Estimates, from a fitted model

# ML-estimated direct gap [eV]; ML-estimated Debye temperature θ_D [K]; ML-estimated band gap [electron-volts]; ML-estimated mean atomic volume [Å³]
LiBi(PS3)2: 2.29, 230, 1.94, 22
SrCeCuS3 (Cmcm): 1.85, 283, 1.91, 23
SnO0.7Se0.3: 1.75, 250, 0.78, 21
Ho3GaN4 (holmium gallium nitride): 2.42, 418, 2.41, 13.8
K2PdN2 (potassium palladium nitride): 1.87, 266, 1.14, 19.8
Cd2.7Zn0.3As2 (cadmium zinc arsenide): 0.29, 193, 0.28, 25
CuBiMo2O8 (copper bismuth molybdenum oxide): 1.66, 333, 1.53, 13.1
Cd2W2S7 (cadmium tungsten sulfide): 1.47, 213, 1.33, 21
Ca3H16C2N10: 5.18, 418, 4.68, 9.3
Al0.38Ga1.62O3: 5.42, 599, 5.22, 10.2
Sn0.5Ge0.5S: 1.46, 240, 1.37, 23
Se4SiTl2Zn: 1.73, 161, 1.80, 26
ZnDyCuSe3 (zinc dysprosium copper selenide): 1.99, 227, 1.78, 22
Hf0.1Zr0.9Se2 (hafnium zirconium selenide): 1.47, 217, 1.07, 25
TlAu4S3 (thallium gold sulfide): 1.61, 112, 1.48, 23
Ga1.9Al0.1O3 (gallium aluminum oxide): 5.23, 565, 5.06, 10.4